A machine-learned model estimated all of the following values to approximate the stated functional; they are not calculations or measurements. Some random noise has been added.

Method: estimated r²SCAN; property: relaxed adhesion energy (work per area to split the interface, minimized over which surface keeps the impurity); structure: Ta (110) on δ-MoN-type MoN (10-10) with oxygen at a coverage of 0.44 ML between them (remark: not checked against measurements); value: 1.9 J/m2.
Within the estimated r2SCAN+rVV10 approximation, the work of adhesion (energy per area to part the interface into relaxed surfaces, leaving the impurity where the energy is lower) for Co (0001)/monoclinic tungsten trioxide-type WO<sub>3</sub> (001) with an amount of fluorine equivalent to 0.19 ML between film and substrate (remark: this method failed a lab check: a work of adhesion's change between two substrates) takes the value about 1.0 J/m2.
Going by estimated r²SCAN, the relaxed adhesion energy (work per area to split the interface, minimized over which surface keeps the impurity) for the CoAl (110)/Co-terminated FeSi-type CoSi (111) stack with chlorine at a dose of 9.0e14 cm^-2 between the layers (remark: not checked against measurements) should be 0.25 J/m2.
Our estimated r²SCAN estimate of the relaxed work of separation (impurity left on the energetically preferred surface) for the Pd (111)/monoclinic tungsten trioxide-type WO<sub>3</sub> (010) interface with zirconium impurities at 9.0e14 cm⁻² (remark: not checked against measurements) is 2.8 J/m2.
The table lists the estimated r²SCAN work of separation (relaxed separated slabs minus the joined interface, per unit area, with the impurity on its preferred side) for the interface between Bi (0001) and tugarinovite-type MoO<sub>2</sub> (-101) containing fluorine impurities at 9.6e14 cm⁻² (remark: not checked against measurements) as about 0.47 J/m2.
Property: relaxed work of separation (cost per unit area of detaching the film, with the impurity on the more favourable face); system: a film of Pt (111) on fluorite-type PbF<sub>2</sub> (111) with an amount of magnesium equivalent to 1/3 ML at the interface (remark: this method failed a lab check: a work of adhesion's change between two substrates); estimated r2SCAN+rVV10 value: 2.2 J/m2.
The relaxed work of separation obtained with estimated r2SCAN+rVV10 for the interface between Pb (001) and Ti-terminated 211 MAX-type Ti<sub>2</sub>AlC (0001) containing 11.4 carbon atoms per square nanometre (remark: this method has passed no lab check, and failed one on pairs that react) is about 1.3 J/m2.
